Estimated by a model fitted to DFT

AlAs, interstitial vanadium diffusion, 3+ charge state; ML-estimated r2SCAN meta-GGA; migration barrier 1.49 eV
rutile TiO2 (P4_2/mnm), interstitial iodine diffusion, 3+ charge state; ML-predicted r2SCAN meta-GGA; migration barrier 1.48 eV
tetragonal ZrO2 (P4_2/nmc), zirconium-vacancy-assisted migration of zirconium-site scandium, 5- charge state; ML-estimated HSE06 hybrid DFT; migration barrier 2.97 eV
θ-Al2O3 (C2/m), interstitial tantalum diffusion, neutral charge state; estimated HSE06 hybrid DFT; migration barrier 0.72 eV
3C-SiC (F-43m), carbon-vacancy-assisted migration of carbon-site oxygen, 2- charge state; surrogate r2SCAN meta-GGA; migration barrier 4.37 eV
In2O3 (Ia-3), P migration by the interstitial mechanism, bixbyite, charge +3; ML-estimated r2SCAN meta-GGA; migration barrier 1.47 eV
Cu, copper-vacancy-assisted migration of copper-site sulfur; estimated r2SCAN meta-GGA; migration barrier 0.75 eV
C54 TiSi2 (Fddd), silicon-vacancy-assisted migration of silicon-site platinum; surrogate r2SCAN meta-GGA; migration barrier 1.6 eV